compound, space group, system, theory, remark, result
RhNb₈Mo₃O₃₂ (rhodium niobium molybdenum oxide), P1, -, ML-r2SCAN, -, shear modulus μ 54 GPa
Zr-Au-Pd compound ZrAuPd₄, I-4m2, (112) face, ML-RPBE, -, Ead of N using RPBE 0.52 eV
Zn3IrN, Pm-3m, "N migration by the vacancy mechanism, path: the easiest", ML-r2SCAN on a learned potential's paths, -, migration barrier 2.36 eV
Zn-Rh-Ga compound ZnRhGa₂, Fm-3m, (111) face, ML-r2SCAN, -, work function Φ 4.36 eV
"interface of Al₀.₃₁₂₅In₀.₆₈₇₅P with Al₀.₃₇₅Ga₀.₆₂₅As₀.₁₈₇₅P₀.₈₁₂₅, coherently strained to (001)-oriented In₀.₆₂₅Ga₀.₃₇₅P", -, -, ML-HSE06+SOC, this method failed a lab check, valence-band edge of In₀.₆₈₇₅Al₀.₃₁₂₅P above that of Al₀.₃₇₅Ga₀.₆₂₅As₀.₁₈₇₅P₀.₈₁₂₅ -0.24 eV
CdCu₃Mo₄O₁₆ (cadmium copper molybdenum oxide), Pnma, -, ML-HSE06, -, estimated electronic band gap 3.70 eV
Ru(S) alloy at 550 K, -, -, ML-r2SCAN, -, grain-boundary segregation free energy ΔG_seg -1.68 eV
Zn3Ni2Ge6Pt2Au18, C2/m, -, ML-PBEsol, -, B0 135 GPa
Sr-Ca-Pt compound Sr₂CaPt, Pnma, (210) face, ML-r2SCAN, -, surface energy σ 0.50 J m-2
Pm-3m LaPd₃(110) on a R-3 CaSnO₃(01-12) substrate, -, -, ML-r2SCAN+rVV10 with HSE06 band edges, this method failed a lab check, Schottky barrier height for electrons 0.92 eV
amorphous CaZnFe (atomic ratio Ca:Zn:Fe = 57:31:12), -, -, ML-r2SCAN, a learned potential made the glass, mass density 2.78 g cm⁻³
Cs₂NaCoF₆ (cesium sodium cobalt fluoride), C2/m, -, ML-r2SCAN+U, -, estimated electronic band gap 2.44 eV